We used a machine-learned model to estimate what the named method would give for every value below; these are not calculations or measurements. Some random noise has been added.

In this work, the interstitial trapping energy (energy before capture minus energy after, neutral charge states throughout) for the complex formed when F at an interstitial site joins a dopant-vacancy complex of composition Zn2V in silicon at the ML-predicted HSE06 level is about 3.0 eV.
For Al-ended Ti2AlN(0001) (211 MAX structure) covered first with 7.3e14 Al atoms per square centimetre and then with Co(0001) (remark: not checked against measurements), the separation energy per unit area (after relaxation, impurity kept on the side that minimizes the energy) at the ML-predicted r2SCAN level of theory is 1.9 J/m2.
Estimated defect-pair binding energy for silicon with an interstitial Cr atom sitting right next to substitutional Ru on the Si site (remark: all defects neutral) (ML-predicted HSE06): 1.8 eV.
The ML-predicted r2SCAN segregation energy per dopant atom for the Mo8P5/Si(111) interface with interstitial Pd (remark: an idealized interface) is about -1.51 eV.
The ML-predicted r2SCAN+rVV10 value of the separation energy per unit area (after relaxation, impurity kept on the side that minimizes the energy) for Nb(110)/FeB-type HfSi(210) with an amount of H equivalent to 1/4 ML between film and substrate (remark: this method has passed no lab check, and failed one on pairs that react) is about 3.58 J/m².
The entry for the TiAl(101)/TaN-ended Ta2N(11-21) (ε-Fe2N structure) interface after the addition of 10.8 O atoms per square nanometre (remark: this method has passed no lab check, and failed one on pairs that react) records the ML-predicted r2SCAN+rVV10 work of separation as 2.46 J/m².
Method: ML-predicted HSE06; property: pair dissociation energy (energy needed to split the neutral pair into isolated neutral defects); structure: the first-neighbour pair formed by the C vacancy and the Sb-on-C substitution in 3C-SiC; value: 2.33 eV.
For Al occupying one Ge site at the interface that Ge(111) forms with Bi (remark: an idealized interface), the energy of segregation (dopant at the optimal interface site minus dopant in the semiconductor) expected from ML-predicted r2SCAN is about -0.2 eV.
We consider C-ended WC(0001) (tungsten carbide structure) covered first with P impurities at 9.1e14 cm⁻² and then with Os(0001) (remark: not checked against measurements), for which the ML-predicted r2SCAN relaxed separation work (lower of the values for leaving the impurity on the film or on the substrate) is 2.4 J/m2.
Note on the Al_i defect at the interface of SiGe(001) with an overlayer of ScGa (remark: an idealized interface): segregation energy per atom (most stable interface position minus a position inside the semiconductor) with ML-predicted r2SCAN is -1.19 eV.
The ML-predicted r2SCAN prediction for the interfacial work of separation of the In(101)/VC(001) (rock salt structure) boundary decorated with N at 0.39 monolayer coverage (remark: not checked against measurements) is about 0.4 J/m².
